Predictions of a model fitted to DFT (not first-principles results):

ML-DD-r2SCANH with spin-orbit coupling run on Ca8Hf3Ge2PtO20 in Pnma finished: estimated band gap = 4.99 eV
ML-HSE06 hybrid DFT run on KH25C18N2O7 in C2/c finished: estimated band gap = 4.15 eV
ML-HSE06 hybrid DFT run on potassium thallium strontium chloride KTlSr2Cl6 in R3 finished: estimated band gap = 5.55 eV
ML-HSE06 hybrid DFT run on nickel aluminum tungsten oxide NiAl7W12O48 in P1 finished: estimated band gap = 2.40 eV
ML-HSE06 hybrid DFT run on K3Cd2Cl2F5 in I4/mmm finished: estimated band gap = 5.19 eV
ML-HSE06 hybrid DFT run on ytterbium hafnium fluoride YbHfF7 in P21 finished: estimated band gap = 6.45 eV
ML-HSE06 hybrid DFT run on Ru3Ca4V3N2 in Cmmm finished: estimated band gap = 0.00 eV
ML-HSE06 hybrid DFT run on tantalum cobalt aluminum antimonide Ta2Co2AlSb in I-42d finished: estimated band gap = 1.40 eV